ML-r2SCAN predicts that trigonal MgCu5NiP2Pd5 (No. 156) has a reflectance at a wavelength of 633 nm of 57.1 %.

ML-r2SCAN gives monoclinic CeNa2Rb2O4 (No. 12) (temp. 300 K) a lattice thermal diffusivity (D_lat) of 1.59 mm²/s.

ML-r2SCAN+rVV10 gives orthorhombic Hg3Ge2S7 (No. 71) a characteristic Debye temperature Θ of 183 K.

ML-r2SCAN predicts that monoclinic Al2IrMg8 (No. 4) has a VLT (10 nm film) of 16.1 %.